To the reader: each result here is what a machine-learned model estimates the named functional would give, not a calculation or measurement. Some random noise has been added.

Result for an overlayer of titanium aluminide (101) on lanthanum oxyorthosilicate (1̄01) with P at an areal density of 10.4 nm^-2 at the buried interface (remark: this method failed a lab check: a work of adhesion's change between two substrates), estimated r2SCAN+rVV10 level, relaxed work of separation: 0.90 J/m^2.
For O on Si's site next to interstitial Pd in zinc-blende SiGe (F-43m, an ordered alloy), the association energy for neutral pair from neutral constituents (energy released on pairing) expected from estimated HSE06 hybrid DFT is about 1.26 eV.
Entry for Bi at a site normally held by Ge sitting between the Lu₃Si₅ (AlB2 type with ordered vacancies) film and the germanium(001) surface (remark: an idealized interface): estimated r2SCAN meta-GGA interfacial segregation energy = about -1.5 eV.
When a complex of interstitial ruthenium and a bromine-for-silicon substitution (Ru_i–Br_Si) in zinc-blende SiGe (chemically ordered alloy) is treated with estimated HSE06 hybrid DFT, the binding energy (positive if they attract) (between neutral defects) is 1.7 eV.
